Machine-learning estimates, not calculations

{"compound": "hexagonal ZnO(0001)B/wurtz-stannite AgCd2GaS4(110)", "method": "ML-r²SCAN+rVV10", "work of separation [J/m^2]": 1.08}